Output of a DFT surrogate for real and hypothetical materials (not first-principles results):

monoclinic Cr1 La1 O6 Sr1 Ti1 (Pc, No. 7) by ML-r2SCAN+U and HSE06 => maximum TSM electromechanical coupling k² 0.3 %